amorphous gallium-antimony-tellurium-sulfur (3 at.% Ga, 25 at.% Sb, 3 at.% Te and 69 at.% S) was studied in ML-r2SCAN meta-GGA (remark: a learned potential made the glass), where its static relative permittivity equals 16.
Within ML-r2SCAN meta-GGA, amorphous Ga$_{25.6}$Sn$_{12}$O$_{62.4}$ (remark: a learned potential made the glass) is found to have a static relative permittivity of 13.
Within ML-r2SCAN meta-GGA, amorphous Al43Hf34Si23 oxide (remark: a learned potential made the glass) is found to have a static relative permittivity of 10.
Within ML-r2SCAN meta-GGA, amorphous germanium-arsenic-antimony-selenium (6 at.% Ge, 5 at.% As, 3 at.% Sb and 86 at.% Se) (remark: a learned potential made the glass) is found to have a static relative permittivity of 9.
Within ML-r2SCAN meta-GGA, amorphous Si$_{13.4}$Ga$_{10.5}$In$_{6.5}$Sn$_{5.8}$O$_{63.8}$ (remark: a learned potential made the glass) is found to have a static relative permittivity of 9.
Within ML-r2SCAN meta-GGA, amorphous Si52Al27Ir21 oxide (remark: a learned potential made the glass) is found to have a static relative permittivity of 5.8.
Within ML-r2SCAN meta-GGA, amorphous Si$_{17.4}$Ge$_{12.8}$Nb$_{2.6}$O$_{67.1}$ (remark: a learned potential made the glass) is found to have a static relative permittivity of 4.9.
Within ML-r2SCAN meta-GGA, amorphous lanthanum-arsenic-selenium (17 at.% La, 21 at.% As and 62 at.% Se) (remark: a learned potential made the glass) is found to have a static relative permittivity of 17.
Within ML-r2SCAN meta-GGA, amorphous strontium-selenium-sulfur (28 at.% Sr, 22 at.% Se and 50 at.% S) (remark: a learned potential made the glass) is found to have a static relative permittivity of 12.
amorphous In11Ge11Ti5Se73 was studied in ML-r2SCAN meta-GGA (remark: a learned potential made the glass), where its static relative permittivity equals 12.
Within ML-r2SCAN meta-GGA, amorphous Bi$_{28.2}$Lu$_{12.5}$Si$_4$O$_{27.6}$N$_{27.6}$ (remark: a learned potential made the glass) is found to have a static relative permittivity of 24.
Within ML-r2SCAN meta-GGA, amorphous Sb82Al18 oxide (remark: a learned potential made the glass) is found to have a static relative permittivity of 13.
amorphous Y55Hf23Sr22 oxide was studied in ML-r2SCAN meta-GGA (remark: a learned potential made the glass), where its static relative permittivity equals 17.
amorphous Zn$_{18.2}$Al$_{9.7}$In$_{7.6}$Si$_{6.8}$O$_{57.7}$ was studied in ML-r2SCAN meta-GGA (remark: a learned potential made the glass), where its static relative permittivity equals 11.
Within ML-r2SCAN meta-GGA, amorphous Si93Ni7 oxynitride with 15% N (remark: a learned potential made the glass) is found to have a static relative permittivity of 4.7.
Within ML-r2SCAN meta-GGA, amorphous La$_{28.2}$Si$_{6.4}$Zn$_{5.2}$O$_{60.2}$ (remark: a learned potential made the glass) is found to have a static relative permittivity of 22.